At the ML model of a learned potential level, amorphous Si0.61Ta0.39O1.76N0.29 shows a volumetric mass density of 4.28 g/cc.
According to ML-r²SCAN+rVV10, amorphous Mg30In29W23Sn18 oxide (remark: a learned potential made the glass) has a volumetric mass density of 6.13 g/cc.
At the ML-r²SCAN level, Sc4CPS2 in P2/m, monoclinic shows a plasma frequency of 3.80 eV.
At the ML-r²SCAN+rVV10 with HSE06 band edges level, the N_Se defect in Ga7Se10 in R32, rhombohedral (in the growth that favours it most) (remark: further charges may be stable) shows a defect formation enthalpy with the Fermi energy at midgap of 1.57 eV.
According to ML-r²SCAN, TiGe2O6 in Pbcn, orthorhombic has a hole mass of 2.52 m0.
At the ML-r²SCAN level, the (101) facet of MnAu2Si in I4/mmm, tetragonal shows a surface energy σ of 0.74 J/m2.
At the ML-r²SCAN+rVV10 level, silicon dissolved at low concentration in C in P6_3/mmc, hexagonal shows a dissolution energy from the elemental solute of 4.62 eV.
At the ML-r²SCAN level, YRhPdCa in P-31m, trigonal shows a modulus of elasticity in shear of 28.9 GPa.
At the ML-r²SCAN with HSE06 band edges level, the Ta_V defect in CuVO3 in R-3, rhombohedral (remark: further charges may be stable) shows a (0/+1) defect level above the top of the valence band of 0.68 eV.
According to ML-r²SCAN+rVV10, Ba6IrO2Br3 in C2/m, monoclinic has a plasma frequency of 1.13 eV.
According to an ML model of a dielectric-dependent hybrid + spin-orbit coupling, the BiScO3/AgNbO3 heterojunction, strained to KTaO3 (001) (remark: this method failed a lab check) has a VBO (first layer relative to the second layer) of -0.03 eV.
According to ML-HSE06, BaLa4Si3O13 in P-6, hexagonal has an estimated energy band gap of 6.17 eV.
At the ML-r²SCAN level, BVO4 in P3_121, trigonal shows an isotropic average of the lattice thermal conductivity tensor at 300 K without isotopic disorder (phonon Boltzmann equation, r2SCAN meta-GGA) of 4.4 W/(m K).
At the ML-r²SCAN level, the (112) facet of MgRuPtSi2 in P4/nmm, tetragonal shows a work function φ of 4.60 eV.
At the ML model of a dielectric-dependent hybrid + spin-orbit coupling level, the KTa0.75Nb0.25O3/NaSbO3 heterojunction, strained to SrTiO3 (001) (remark: this method failed a lab check) shows a CBO (second layer relative to the first layer) of -0.80 eV.
At the ML-r²SCAN level, Ti3In3BC2 in Cmmm, orthorhombic shows an estimated energy band gap of 0.00 eV.
According to ML-r²SCAN, Tm3NSe3 in Pnma, orthorhombic has a hole mass of 0.77 m0.
At the ML-r²SCAN+rVV10 with HSE06 band edges level, orthorhombic Ba2ZnAs2(010) covered by rhombohedral As(0001) (remark: this method failed a lab check) shows an n-type Schottky barrier of 0.81 eV.
At the ML-r²SCAN level, Ca4HfSi4O14·5H2O in P1, triclinic (remark: without LO-TO splitting) shows a top zone-centre optical mode of 3775 1/cm.
According to ML-r²SCAN+rVV10, monolayer BiOCl on PdTe2 has an unrelaxed separation energy per unit area of 0.22 J/m2.
At the ML-r²SCAN+rVV10 level, amorphous S55Sn45 (remark: a learned potential made the glass) shows an E_form of -0.32 eV/atom.
At the ML-r²SCAN+rVV10 level, VZnGe in P3_212, trigonal shows an E_form of -0.17 eV/atom.
At the ML-r²SCAN+rVV10 level, bilayer ZrTeSe (remark: this method failed a lab check) shows an ideal work of separation of 0.295 J/m2.
According to ML-r²SCAN, amorphous SnO2-ZnO-GeO2 (molar ratio 57:27:16) (remark: a learned potential made the glass) has a zero-frequency dielectric constant of 13.7.